{"compound": "Ag4Ni2Ga5", "space_group": "P2/m", "method": "ML-DFT (r2SCAN)", "predicted band gap [eV]": 0.00}
{"compound": "Pr4Ni25", "space_group": "R-3m", "method": "ML-DFT (r2SCAN)", "bulk modulus B0 [GPa]": 154}
{"compound": "NaTbSe2", "space_group": "R-3m", "method": "ML-hybrid DFT (HSE06)", "remark": "4f levels left out", "predicted band gap [eV]": 2.61}
{"compound": "junction between GaP and AlP0.375As0.625, (001) orientation, at the in-plane lattice constant of GaAs", "method": "ML-HSE06 with spin–orbit coupling", "remark": "this method failed a lab check", "VBM of the first layer relative to the second layer [eV]": 0.42}